This document contains no calculations or measurements, only machine-learned estimates of what each named method would give. Some random noise has been added.

For the interfacial segregation energy (energy at the preferred interface site, taking the semiconductor interior as zero) for Bi substituting for Si at the interface of Si(001) with an overlayer of Ta2AlC (remark: an idealized interface), the estimated DFT (r2SCAN) value is -0.7 eV.
Based on estimated DFT (r2SCAN), the segregation energy (final minus initial energy as the dopant leaves the semiconductor interior for the best interface site) for a substitutional Ge atom at the junction of amorphous Hf2La2O7 and Si(001) (remark: an idealized interface; a learned potential made the glass) is estimated at 0.1 eV.
For a pair made of interstitial oxygen and silicon at the nitrogen position in h-boron nitride (P6_3/mmc, No. 194), the pair binding energy (neutral pair from neutral constituents, positive means attraction) expected from estimated hybrid DFT (HSE06) is 3.3 eV.
If you need the pair stabilization energy (energy saved by combining two neutral defects into a neutral complex) for Na at a site normally held by W directly beside one Na atom in place of a host W atom in 1L WSe2, estimated hybrid DFT (HSE06) gives 0.73 eV.
The estimated hybrid DFT (HSE06) prediction for the binding energy (positive if they attract) (between neutral defects) of the Sn–Ni complex (Sn_Ge–Ni_i) in zinc blende SiGe (an ordered alloy) is about 0.3 eV.
In the case of the vacancy-centred C2V cluster in diamond cubic Si after capturing one Li atom in an interstitial position, the interstitial trapping energy (energy before capture minus energy after, neutral charge states throughout) from estimated hybrid DFT (HSE06) is about 2.9 eV.
Question: For the Ru(0001)-on-NbC(001) interface carrying B at 1/2 monolayer coverage (remark: not checked against measurements), what is the impurity-modified work of separation in estimated DFT (r2SCAN)? Answer: about 3.4 J/m^2.
The predicted binding energy of the complex (neutral pair from neutral constituents, energy cost of separating the pair) for F on O's site next to Ta on Ti's site in tetragonal SrTiO3 (I4/mcm), using estimated hybrid DFT (HSE06), is about 0.1 eV.
If you need the total complex binding energy (summed formation energies of the neutral constituents minus that of the neutral cluster) for a vacant site bordered by one In and three Al in substitutional positions in diamond cubic Si (#227), estimated hybrid DFT (HSE06) gives 5.06 eV.
The predicted work of separation (relaxed separated slabs minus the joined interface, per unit area, with the impurity on its preferred side) for a layer of In(101) on a substrate of corundum-structured Al2O3(0001) with N at a coverage of 1/2 ML sandwiched between them (remark: this method failed a lab check: a work of adhesion's change between two substrates), using estimated r2SCAN+rVV10, is 1.66 J/m^2.
Applied to Ba(110) on Sc2O3(110) with Cl at a dose of 6.6e14 cm^-2 where the two meet (remark: not checked against measurements), estimated DFT (r2SCAN) gives the relaxed interfacial work of separation as about 0.75 J/m^2.
With estimated DFT (r2SCAN), the relaxed separation energy per unit area for a film of Li(110) on B-terminated TiB2(0001) with Al at 7.6 atoms per nm² at the interface (remark: not checked against measurements) is 2.28 J/m^2.
Estimated DFT (r2SCAN) | RuAl(110)/VC(110) with Ti at a coverage of 2/3 ML between film and substrate (remark: not checked against measurements) | relaxed interfacial work of separation | 4.1 J/m^2
For the relaxed work of separation (cost per unit area of detaching the film, with the impurity on the more favourable face) for Ag(111) bonded to InTaO4(010) with 6.0e14 O atoms per square centimetre in between (remark: not checked against measurements), the estimated DFT (r2SCAN) value is about 0.8 J/m^2.
Entry for a complex of C incorporated on the S sublattice and As incorporated on the S sublattice in cubic ZnS: estimated hybrid DFT (HSE06) binding energy Eb for neutral pair from neutral constituents (> 0 is attractive) = 0.83 eV.
The E_b (neutral pair from neutral constituents, positive = bound) obtained with estimated hybrid DFT (HSE06) for Na at the Sc position neighboring a B interstitial defect in cubic O₃Sc₂ (Ia3̄, #206) is about 6.3 eV.
